Estimates, from a fitted model

For each compound: ML-estimated band gap [electron-volts]; ML-estimated tensile modulus [GPa]; ML-estimated energy of formation [eV/atom]; ML-estimated θ_D [K]; ML-estimated polycrystalline bulk modulus [GPa]
Bi1.48Sc0.52S3: 1.05, 55, -0.76, 215, 47.9
hexagonal Al0.17In0.83P [P63mc]: 1.80, 88, -0.42, 319, 72
orthorhombic Ca3In2As4 [Pnnm]: 0.95, 73, -0.92, 265, 49.7
Cr2Te0.9Se0.1N6: 1.49, 126, 0.13, 430, 87
InCuGeS4 [I-4]: 2.24, 59, -0.58, 267, 45.3
KGd0.2Tb0.8O2: 5.08, 120, -3.04, 376, 84
RbZnGdS3: 3.62, 49.1, -1.76, 231, 34.6
K2Ti3O: 1.13, 45.2, -0.84, 271, 36.7
Y2MnZnO6: 2.22, 188, -2.94, 475, 180
Rb2Ge(AsSe3)2: 1.65, 24.1, -0.60, 159, 17.1
Rb3SI0.82Br0.18: 3.10, 17.5, -1.42, 139, 14.2
Tl2Ge(AsS3)2: 1.98, 30.5, -0.32, 180, 22.5
(NH4)2NaLaF6: 7.61, 40.4, -1.87, 357, 33.6
Sr3Sc2Cu2Se2O5: 2.83, 115, -2.69, 337, 91
Al0.9Cd0.1Sb0.9Te0.1: 1.54, 67, -0.28, 262, 55
AgBiTeO: 0.54, 54, -0.60, 176, 67